Output of a DFT surrogate for real and hypothetical materials:

[ML-r²SCAN with HSE06's shift] melt-quenched amorphous Ge14Si17Se69 (at.%) (remark: a learned potential made the glass; this method failed a lab check): estimated Tauc bandgap Eg = 1.84 eV
[ML-r²SCAN with HSE06's shift] melt-quenched amorphous (Nb2O5)0.688(In2O3)0.098(ZrO2)0.125(SrO)0.089 (remark: a learned potential made the glass; this method failed a lab check): estimated Tauc bandgap Eg = 4.20 eV
[ML-r²SCAN with HSE06's shift] melt-quenched amorphous (B2O3)0.754(SiO2)0.246 (remark: a learned potential made the glass; this method failed a lab check): estimated Tauc bandgap Eg = 8.03 eV
[ML-r²SCAN with HSE06's shift] melt-quenched amorphous (Y2O3)0.52(B2O3)0.48 (remark: a learned potential made the glass; this method failed a lab check): estimated Tauc bandgap Eg = 6.24 eV
[ML-r²SCAN with HSE06's shift] melt-quenched amorphous Si0.73Al0.24B0.03O1.427N0.292 (remark: a learned potential made the glass; this method failed a lab check): estimated Tauc bandgap Eg = 5.98 eV
[ML-r²SCAN with HSE06's shift] melt-quenched amorphous (ZnO)0.611(Ga2O3)0.114(ZrO2)0.192(In2O3)0.084 (remark: a learned potential made the glass; this method failed a lab check): estimated Tauc bandgap Eg = 3.05 eV
[ML-r²SCAN with HSE06's shift] melt-quenched amorphous Ta29Te23Se48 (at.%) (remark: a learned potential made the glass; this method failed a lab check): estimated Tauc bandgap Eg = 1.58 eV
[ML-r²SCAN with HSE06's shift] melt-quenched amorphous Ta0.58Hf0.42O1.267N0.682 (remark: a learned potential made the glass; this method failed a lab check): estimated Tauc bandgap Eg = 3.37 eV
[ML-r²SCAN with HSE06's shift] melt-quenched amorphous Zr5Ge22Si30Te43 (at.%) (remark: a learned potential made the glass; this method failed a lab check): estimated Tauc bandgap Eg = 0.81 eV
[ML-r²SCAN with HSE06's shift] amorphous Ge22Si18Se49Bi11 (remark: a learned potential made the glass; this method failed a lab check): estimated Tauc bandgap Eg = 1.19 eV
[ML-r²SCAN with HSE06's shift] melt-quenched amorphous In8Se92 (at.%) (remark: a learned potential made the glass; this method failed a lab check): estimated Tauc bandgap Eg = 1.32 eV
[ML-r²SCAN with HSE06's shift] melt-quenched amorphous (TiO2)0.52(ZrO2)0.28(BaO)0.2 (remark: a learned potential made the glass; this method failed a lab check): estimated Tauc bandgap Eg = 4.41 eV
[ML-r²SCAN with HSE06's shift] melt-quenched amorphous (Al2O3)0.631(Ga2O3)0.171(WO3)0.108(ZnO)0.09 (remark: a learned potential made the glass; this method failed a lab check): estimated Tauc bandgap Eg = 4.59 eV
[ML-r²SCAN with HSE06's shift] amorphous Nb69Ba28B3 oxide (remark: a learned potential made the glass; this method failed a lab check): estimated Tauc bandgap Eg = 4.47 eV
[ML-r²SCAN with HSE06's shift] melt-quenched amorphous (P2O5)0.36(SiO2)0.529(Y2O3)0.11 (remark: a learned potential made the glass; this method failed a lab check): estimated Tauc bandgap Eg = 7.10 eV
[ML-r²SCAN with HSE06's shift] melt-quenched amorphous (B2O3)0.54(La2O3)0.46 (remark: a learned potential made the glass; this method failed a lab check): estimated Tauc bandgap Eg = 6.18 eV
[ML-r²SCAN with HSE06's shift] melt-quenched amorphous (HfO2)0.49(ZrO2)0.29(SiO2)0.22 (remark: a learned potential made the glass; this method failed a lab check): estimated Tauc bandgap Eg = 5.44 eV
[ML-r²SCAN with HSE06's shift] melt-quenched amorphous (ZrO2)0.616(La2O3)0.163(HfO2)0.221 (remark: a learned potential made the glass; this method failed a lab check): estimated Tauc bandgap Eg = 5.22 eV
[ML-r²SCAN with HSE06's shift] melt-quenched amorphous Ga7Ge17Te59S17 (at.%) (remark: a learned potential made the glass; this method failed a lab check): estimated Tauc bandgap Eg = 0.69 eV
[ML-r²SCAN with HSE06's shift] melt-quenched amorphous (HfO2)0.734(Nb2O5)0.266 (remark: a learned potential made the glass; this method failed a lab check): estimated Tauc bandgap Eg = 4.32 eV
[ML-r²SCAN with HSE06's shift] amorphous Hf75Se12La8Mg5 oxide (remark: a learned potential made the glass; this method failed a lab check): estimated Tauc bandgap Eg = 4.88 eV
[ML-r²SCAN with HSE06's shift] amorphous P86B14 oxide (remark: a learned potential made the glass; this method failed a lab check): estimated Tauc bandgap Eg = 7.36 eV
[ML-r²SCAN with HSE06's shift] melt-quenched amorphous Si21Te47S32 (at.%) (remark: a learned potential made the glass; this method failed a lab check): estimated Tauc bandgap Eg = 0.88 eV
[ML-r²SCAN with HSE06's shift] amorphous Cu65Al35 oxynitride with 63% N (remark: a learned potential made the glass; this method failed a lab check): estimated Tauc bandgap Eg = 2.77 eV
[ML-r²SCAN with HSE06's shift] melt-quenched amorphous Si0.41Zr0.3Hf0.16Ba0.13O1.16N0.474 (remark: a learned potential made the glass; this method failed a lab check): estimated Tauc bandgap Eg = 3.91 eV
[ML-r²SCAN with HSE06's shift] amorphous Ge71Zr13Ti12Ta4 oxide (remark: a learned potential made the glass; this method failed a lab check): estimated Tauc bandgap Eg = 4.89 eV
[ML-r²SCAN with HSE06's shift] melt-quenched amorphous Ge17P6Te36Se41 (at.%) (remark: a learned potential made the glass; this method failed a lab check): estimated Tauc bandgap Eg = 1.00 eV
[ML-r²SCAN with HSE06's shift] melt-quenched amorphous Mg19Se26S55 (at.%) (remark: a learned potential made the glass; this method failed a lab check): estimated Tauc bandgap Eg = 2.10 eV
[ML-r²SCAN with HSE06's shift] melt-quenched amorphous Ge39Sb13Te48 (at.%) (remark: a learned potential made the glass; this method failed a lab check): estimated Tauc bandgap Eg = 0.39 eV
[ML-r²SCAN with HSE06's shift] amorphous Ge27In21Te34S18 (remark: a learned potential made the glass; this method failed a lab check): estimated Tauc bandgap Eg = 0.57 eV
[ML-r²SCAN with HSE06's shift] melt-quenched amorphous In36Ge19Te45 (at.%) (remark: a learned potential made the glass; this method failed a lab check): estimated Tauc bandgap Eg = 0.36 eV
[ML-r²SCAN with HSE06's shift] amorphous Hf42Ta33Si25 oxide (remark: a learned potential made the glass; this method failed a lab check): estimated Tauc bandgap Eg = 5.06 eV